formula & space group & method & B0 [GPa] \\
\hline
Mg2CrGe3O8 & Fddd & ML-r2SCAN+U & 153 \\